Estimated by a model fitted to DFT

zinc-blende SiGe in F-43m, Al on Ge's site next to a vacancy of Si, an ordered alloy | surrogate HSE06 | association energy (Al_Ge′ + V_Si^{×} -> (Al_Ge-V_Si)′, positive if bound): 0.74 eV
Ge, Zn_Ge-Zn_Ge | surrogate HSE06 | association energy (neutral pair from neutral constituents, positive if bound): -0.11 eV
monoclinic HfO2 in P21/c, Be on Hf's site next to Nb on Hf's site | ML-estimated HSE06 | association energy (neutral pair from neutral constituents, positive if bound): 2.86 eV
C in Fd-3m, S on C's site next to interstitial Cr | ML-estimated HSE06 | association energy (neutral pair from neutral constituents, positive if bound): 3.41 eV
zircon-type HfO4Si, Ag_Si-La_Hf | ML-predicted HSE06 | association energy (Ag_Si^{•} + La_Hf′ -> (Ag_Si-La_Hf)^{×}, positive if bound): 0.61 eV
alpha-quartz SiO2 in P3221, F on O's site next to interstitial vanadium (V, which isn't a vacancy) | ML-estimated HSE06 | association energy (F_O′ + vanadium_i^{×} -> (F_O-vanadium_i)′, positive if bound): 0.98 eV
OZn, Fe_i-Li_i | estimated HSE06 | association energy (EF at the CBM, positive if bound): 0.1 eV
4H-CSi in P63mc, #186, Cr_i-K_i | ML-predicted HSE06 | association energy (EF at the CBM, positive if bound): 0.98 eV